Surrogate-model predictions for materials that may not exist (not calculations)

When BiMgF5 (P-1) (at 300 K) is calculated with ML-DFT (r2SCAN), the lattice thermal conductivity κ_pure of isotopically pure material is 1.70 W/m·K.
When a Zr₃Cu₄Si₂ contact on gallium nitride (000-1) is calculated with ML-DFT (r2SCAN), the specific interfacial energy is -0.40 J/m^2.
When a (100)-oriented tetragonal Ge7 Mn4 Nb4 surface (No. 139) is calculated with ML-RPBE, the RPBE adsorption energy of O is -1.55 eV.
We ran ML-hybrid DFT (HSE06) on a W vacancy defect in monoclinic N3 Sc1 W1 (No. 11) (remark: further charges may be stable) and found that its donor level (0/1+) above Ev is 1.81 eV.
We ran ML-r2SCAN+rVV10 on Ag(001) on NbC(001) (rock salt structure) (remark: this method failed a lab check) and found that its work of separation is 1.61 J/m^2.
We ran ML-r2SCAN+rVV10 on a neutral Se vacancy defect in orthorhombic Ga2 Pd1 Se4 Sr1 (No. 35) (Se-rich growth conditions) and found that its ΔEf is 2.39 eV.
When the (210) surface of Ca2ScN2H (Pnma) (from the bulk band edges) is calculated with ML-DFT (r2SCAN), the IP is 3.69 eV.
We ran an ML model of a learned potential on Y₀.₄₈Si₀.₄₁La₀.₁₁O₁.₇₀₅ glass and found that its specific mass is 4.32 g/cm3.
We ran ML-r2SCAN+rVV10 on Si₀.₆Al₀.₂₄Hf₀.₁₆O₁.₈₈ glass (remark: a learned potential made the glass) and found that its gravimetric density is 3.44 g/cm3.
We ran ML-DFT (r2SCAN) on Rb4Cu3PdF12 (Im-3m) and found that its predicted E_gap is 0.04 eV.
When orthorhombic Br1 O12 P3 Pb5 (No. 71) is calculated with ML-DFT (r2SCAN), the ε(0) is 29.1.
When tetragonal In1 Si2 Sm2 (No. 127) is calculated with ML-DFT (r2SCAN) (remark: 4f levels left out), the predicted E_gap is 0.00 eV.
We ran ML-r2SCAN with HSE06's shift on S₁₇Sb₃₈Se₄₅ glass (remark: a learned potential made the glass; this method failed a lab check) and found that its predicted Tauc optical gap is 1.45 eV.
When the aluminum phosphide–Al₀.₅₆₂₅Ga₀.₄₃₇₅As₀.₀₆₂₅P₀.₉₃₇₅ heterointerface on a (001) InP substrate is calculated with ML-HSE06 + SOC (remark: this method failed a lab check), the conduction band offset ΔEc (positive if lower in AlP) is 0.13 eV.
When P incorporated on the Si sublattice in tetragonal Al1 As13 Cd6 Ge4 Si3 (No. 82) is calculated with ML-hybrid DFT (HSE06) (remark: further charges may be stable), the donor level (0/1+) above Ev is 0.71 eV.
When monazite-type lanthanum phosphate (001) covered by palladium (111) is calculated with ML-r2SCAN+rVV10 with HSE06 band edges, the Schottky barrier height for electrons is 3.96 eV.
When amorphous Ta77Hf16Si7 oxide is calculated with ML-DFT (r2SCAN) (remark: a learned potential made the glass), the static dielectric constant is 16.7.
We ran ML-r2SCAN+rVV10 on the (210) surface of MgZrIn9Sb3Se21 (Pm) (from the bulk band edges) and found that its IP is 5.74 eV.
When amorphous SiO2/HfO2 with an oxide layer of 50% Ca and 50% Zr, at 3.6×10¹⁴ cations/cm² is calculated with ML-DFT (r2SCAN) (remark: a learned potential made the glass; this method failed a lab check; the HfO2 is largely crystalline), the threshold voltage shift is -0.494 V.
When Zn incorporated on the In sublattice in monoclinic indium vanadate (No. 13) is calculated with ML-r2SCAN with HSE06 band edges (remark: further charges may be stable), the acceptor level (1−/0) above Ev is 0.77 eV.
We ran ML-evGW0 on orthorhombic ordered Ba₀.₅Ca₀.₅Hf₂O₅ (No. 19) and found that its predicted E_gap is 6.71 eV.
We ran ML-r2SCAN with HSE06 band edges on Nb incorporated on the Ti sublattice in cubic Ge1 O4 Ti1 (No. 216) (remark: further charges may be stable) and found that its donor level (0/1+) above Ev is 4.42 eV.
When RhO2 on GaAs(110) is calculated with ML-DFT (r2SCAN), the specific interfacial energy is -2.88 J/m^2.
When tetragonal ordered BaTe₀.₂S₀.₈ (No. 139) is calculated with ML-DFT (r2SCAN), the shear modulus is 23.5 GPa.